ML-r2SCAN+rVV10 gives Im-3m Li(111) on Pbam Bi2Al4O9(100) (remark: this method failed a lab check) an ideal work of separation of 3.10 J/m^2.

ML-r2SCAN+rVV10 predicts that Pm-3m BaNbO3(100) on Pm-3m BaMoO3(100), fit 3 (remark: this method failed a lab check) has an ideal work of separation of 3.29 J/m^2.

ML-r2SCAN+rVV10 predicts that a film of Cmcm LaRh (010) on C2/m lutetium pyrosilicate (110) (remark: this method failed a lab check) has an ideal work of separation of 1.01 J/m^2.

ML-r2SCAN+rVV10 predicts that a film of I4/mmm Y₂BiO₂ (101) on Fm3̄m niobium carbide (100) (remark: this method failed a lab check) has an ideal work of separation of 1.15 J/m^2.

ML-r2SCAN+rVV10 gives a film of Pm3̄m LaCd (110) on F4̄3m cadmium telluride (111)A, coincidence cell 2 (remark: this method failed a lab check) an ideal work of separation of 1.36 J/m^2.

ML-r2SCAN+rVV10 gives a film of F4̄3m aluminum antimonide (100) on R3̄m barium hexafluorosilicate (112̄0) (remark: this method failed a lab check) an ideal work of separation of 0.35 J/m^2.

ML-r2SCAN+rVV10 gives P4/nmm PbBrF(001) on I-4 Cu2ZnSnS4(100) (remark: this method failed a lab check) an ideal work of separation of 0.21 J/m^2.

ML-r2SCAN+rVV10 gives a film of Pm3̄m ErMg (110) on Cmcm zirconium disilicide (021) (remark: this method failed a lab check) an ideal work of separation of 2.79 J/m^2.